Formula, Space group, Functional, Interband ε2 (2 eV)
Ir3TiCa4, Pmm2, ML-DFT-r2SCAN, 16.1
InZn7La2, P-4m2, ML-DFT-r2SCAN, 18.7
Au2GaCo, Cmcm, ML-DFT-r2SCAN, 24.7
WAl3Zr3Hf2, Pca2_1, ML-DFT-r2SCAN, 20.1